Surrogate-model predictions

formula	space group	case	method	result
SiC	F-43m	O(C) diffusing via V(C) with charge 0, 3C	ML-predicted r2SCAN	rate-limiting migration barrier 3.95 eV
YOF	R-3m	Fe atom at an interstitial site in charge state 0, rhombohedral	ML-HSE06	kinetic barrier to long-range diffusion 1.85 eV
Si2N2O	-	Cr on interstitial sites, q = 0, orthorhombic	ML-r2SCAN	migration enthalpy 0.45 eV
θ-Al2O3	-	interstitial Co atoms [+3]	surrogate r2SCAN	kinetic barrier to long-range diffusion 1.33 eV
C	Fd-3m	Si_C bound to a nearest-neighbour C vacancy, q = 0, diamond-cubic	surrogate r2SCAN	migration barrier 7.7 eV
bixbyite Sc2O3	-	As_O–V_O pair in the -1 charge state	estimated r2SCAN	diffusion barrier 3.19 eV
LaAlO3	R-3c	migration of interstitial manganese, rhombohedral, charge +2	ML-predicted r2SCAN	activation energy for migration 1.64 eV
GaAs	F-43m	migration of interstitial palladium, zinc-blende, charge 0	ML-predicted r2SCAN	migration barrier 0.32 eV
fcc Au	-	Au-site F with an adjacent Au vacancy	ML-estimated r2SCAN	energy barrier for diffusion (excluding formation) 0.49 eV
zinc-blende ZnSe	-	interstitially diffusing Be in the 0 charge state	estimated r2SCAN	diffusion barrier 0.77 eV
AlAs	-	+1 state of diffusing Co interstitials, zinc-blende	ML-estimated r2SCAN	migration barrier 0.68 eV
Ga2O3	C2/m	migration of interstitial Ar, β-phase, charge +2	ML-predicted r2SCAN	migration barrier 0.83 eV
GeO2	P3121	interstitial Mn diffusion, α-quartz, charge 0	ML-estimated HSE06	migration barrier 0.42 eV
zinc-blende ZnS	-	Be interstitial carrying total charge 0	surrogate r2SCAN	migration barrier 0.91 eV
silicon	-	+1 state of the Sn interstitial	estimated r2SCAN	migration barrier 1.13 eV
GaP	F-43m	interstitial Ge atom, q = +2, zinc-blende	ML-predicted r2SCAN	migration barrier 1.36 eV